Estimated by a model fitted to DFT

B on Hf's site next to Re on Hf's site in monoclinic HfO2 was studied in ML-HSE06, where its fixed-charge binding energy (q = -2) equals 0.3 eV.
A N_i interstitial beside a Sn atom occupying a Ga site in beta-Ga2O3 in C2/m was studied in ML-HSE06 (remark: shallow levels aren't counted), where its thermodynamic charge transition level (+2/+1) from the valence band equals 1.91 eV.
W substituting for Zr with substitutional C on the Zr site as its nearest neighbour in monoclinic ZrO2 in P21/c was studied in ML-HSE06, where its binding energy of the complex formed via C_Zr(-2) + W_Zr(0) → C_Zr–W_Zr(-2) equals 0.64 eV.
Within estimated HSE06, an iodine atom occupying an oxygen site paired with magnesium substituting for hafnium in Hf0.5Zr0.5O2 in hafnia's polar orthorhombic form, with Hf and Zr in alternate (001) planes is found to have a binding energy for I_O(-1) + Mg_Hf(-2) → I_O–Mg_Hf(-3) of 0.57 eV.